Approximate values: calculated results with some random noise added.

Going by approximate r2SCAN, the lowest energy found at a separation of 3.87 Å relative to the nearest-neighbor pair (charge state -2) for a N–Y defect pair (N_O–Y_Ti) in anatase (TiO2) should be -0.43 eV.
Going by approximate r2SCAN, the migration barrier in the (0 0 1) plane for diffusion of the Co_Ta-Vac_Ta complex in WC-type TaN (P-6m2) should be 2.74 eV.
Q: What is the approximate PBE0 (−1/−2) double acceptor level above the valence band for C on O's site next to Ti on Al's site in α-Al2O3 (R-3c)? A: 6.4 eV.
For reference, the approximate HSE06 (VASP, unrelaxed, k points: 2) electron Schottky barrier shift Δφ_Bn for a substitutional aluminum impurity at the Si0.5Ge0.5/amorphous Ti0.50(Si,Ge)0.50 junction (sample 9, atomic plane 1, germanium site 4, adjacent to 3 titanium, 2 germanium and 1 silicon atoms) is about 0.2 eV.
The approximate r²SCAN+rVV10 data give the work of separation for HgIn(01-12) (R-3m) grown on Cu2CdSnTe4(103) (I-42m) (remark: this method failed a lab check: work of separation) as about 0.8 J/m^2.
Evaluating the association energy for F_C (q = +1) + Vac_C (q = -1) ⇌ (F_C–Vac_C) (q = 0) (positive if bound) for a F–vacancy defect pair (F_C–Vac_C) in 4H-SiC with approximate HSE06 gives about 2.43 eV.
If you need the interface segregation energy with respect to a bulk-like site in GaAs for Cd incorporated on Ga or In sites at the In0.5Ga0.5P/GaAs(001) heterojunction interface (incorporated dose: 1.56x10^14 at/cm2), approximate r2SCAN gives -0.1 eV.
Method: approximate r2SCAN; property: interface segregation energy with respect to a bulk-like site in Si0.25Ge0.75; structure: Li as an interstitial at the interface of Ge on Si0.25Ge0.75(001) (0.79×10¹⁴ per cm²) (remark: the alloy is an ordered stand-in); value: 0.08 eV.
The association energy for E_F = E_v + E_g/2 (positive if bound) for a Si–vacancy defect pair (Si_In–Vac_Ga) in CuAu-I ordered In0.5Ga0.5As (alloy in an ordered configuration) (remark: Si_In–v_Ga can rearrange into a lower defect; v_Ga can rearrange into a lower defect), according to approximate HSE06, is 1.0 eV.
Method: approximate r2SCAN; property: association energy for La_Al (q = 0) + O_i (q = +1) ⇌ (La_Al–O_i) (q = +1) (positive if bound); structure: a La–O defect pair (La_Al–O_i) in α-Al2O3; value: 0.9 eV.
Estimated work of separation for BiCuS2(100) (Pnma) grown on SrF2(111) (Fm-3m) (approximate r²SCAN+rVV10): 0.31 J/m^2.
With approximate r2SCAN, the impurity energy at the interface relative to the Ge interior for substitutional Tl on the Ge site at the GaAs/Ge(110) interface (incorporated dose: 1.46x10^14 at/cm2) is about -0.19 eV.
Approximate r2SCAN puts the migration barrier in the (0 0 1) plane for interstitial In (In_i) diffusion in GaN (charge state +3) (remark: In r2SCAN a form with the displaced host atom further from the guest, or the host further rearranged, lies up to 0.3 eV below the lowest compact form) at 1.34 eV.
In the approximate HSE06 + spin-orbit coupling (Ansatz) description of the Si0.5Ge0.5/amorphous Ti0.33(Si,Ge)0.67 interface (sample 4) with Sb in place of Si at site 2 of layer 3 (neighboring atoms: 1 Ge and 3 Si), the electron Schottky barrier shift Δφ_Bn is -0.5 eV.
Approximate HSE06 puts the solute energy within AlN referenced to that within GaN for Sc in place of Al or Ga at the interface of AlN on GaN(0001) (2.85×10¹⁴ per cm²) at -0.2 eV.
If approximate HSE06 is used for C on Ge's site next to interstitial H in diamond-cubic Ge (Fd-3m), the resulting association energy for neutral defects (positive if bound) is 1.56 eV.
